Values estimated by a neural network for materials that may not exist

With ML-HSE06 + SOC, we obtain for In0.8125Ga0.1875P/InP on Ge(110) (remark: this method failed a lab check) an electron barrier from the first layer into the second of -0.11 eV. With ML-r2SCAN+rVV10, we obtain for Rb$_{2}$KSbS$_{2}$O$_{2}$ (P1, No. 1) an electron effective mass of 0.51 electron masses. Calculations on the (102) face of Ta$_{7}$Sb$_{4}$Se$_{5}$S$_{7}$ (P2$_{1}$/m, No. 11) with ML-r2SCAN+rVV10 yield a surface energy of 0.65 J/m². Calculations on interstitial H in Nb2Pd3Se8 (Pbam) with ML-r2SCAN with HSE06 band edges (remark: further charges may be stable) yield a transition level above valence band (+1/0) of 0.87 eV. With ML-r2SCAN+U, we obtain for CrGeMoO$_{6}$ (P4$_{2}$nm, No. 102) a formation energy of -2.09 eV per atom. Calculations on Mg (0001) (P6$_{3}$/mmc) on an YPo (100) (Fm$\bar{3}$m) substrate with ML-r2SCAN+rVV10 (remark: this method failed a lab check) yield a work of separation of 0.82 J/m². With ML-HSE06 + SOC, we obtain for In0.5625Ga0.4375As/GaSb on InAs0.0625P0.9375(001) (remark: this method failed a lab check) an electron barrier from the first layer into the second of 0.90 eV. Calculations on InMg$_{2}$AgSe$_{4}$ (Pmn2$_{1}$, No. 31) (temperature: 300) with ML-r²SCAN yield a mean lattice thermal conductivity with one isotope of each element at 300 K by the Boltzmann equation in r2SCAN of 1.95 W/(m K). Calculations on ordered B$_{2}$Te$_{0.75}$Se$_{1.5}$S$_{0.75}$ (P$\bar{6}$2c, No. 190) with ML-r²SCAN yield an electronic permittivity by r2SCAN of 6.67. Calculations on Ti$_{17}$Si$_{7}$ (I422, No. 97) with ML-r²SCAN yield a bulk modulus of 140 GPa. With ML-r²SCAN, we obtain for a TmCoGa<sub>5</sub>(001) slab (P4/mmm) an adsorption energy of Cl by r2SCAN of -2.01 eV. Calculations on Rb$_{5}$S$_{4}$F (I4/mcm, No. 140) with ML-r2SCAN+rVV10, without spin-orbit coupling, over all directions yield an electron effective mass of 0.87 electron masses.